Learned estimates of DFT results for possibly hypothetical materials (not first-principles results):

When BiCuTiO₄ (space group Pc, monoclinic) is calculated with ML-r²SCAN+rVV10, the estimated E_gap is 1.20 eV.
We ran ML-r²SCAN+rVV10 on RuAl(110) on fluorite-structured CaF₂(110) (remark: this method failed a lab check) and found that its work of separation W_sep is 0.56 J m-2.
We ran ML-r²SCAN on Pt₃Cu₄Zn (space group P4/mmm, tetragonal) and found that its estimated E_gap is 0.00 eV.
When Ca₆Sn₂Ge (space group P-62m, hexagonal) is calculated with ML-r²SCAN, the modulus of rigidity is 25.6 GPa.
When Ca₇V₈O₂₇ (space group R3m, rhombohedral) is calculated with ML-HSE, the estimated E_gap is 4.34 eV.
We ran ML-HSE on Y4In4GaAl7O24 (space group P-1) and found that its ε(0) is 17.1.
We ran ML-r²SCAN on NaCoTiO4 (space group P-1) and found that its effective mass of a hole (m*_h) is 6.7 m_e.
When a neutral S vacancy in SnS₅ (space group Cmcm, orthorhombic) (S-rich) is calculated with ML-r²SCAN+rVV10, the defect formation enthalpy ΔH_f is 0.33 eV.
When a (112)-oriented surface of Y₃Sc₇Ni₄ (space group C2/m, monoclinic) is calculated with ML-r²SCAN, the γ_surf is 1.21 J m-2.
We ran ML-r²SCAN on a (101)-oriented surface of Tl₃Ta(O₂)₄ (space group I-42m, tetragonal) and found that its IP is 6.56 eV.
We ran ML-r²SCAN on Na₃Np₃ZrSe₈ (space group R-3m, rhombohedral) and found that its effective mass of a hole (m*_h) is 0.87 m_e.
We ran ML-r²SCAN+rVV10 on Be₃SiPS₂I₃ (space group R3m, rhombohedral) and found that its estimated E_gap is 1.80 eV.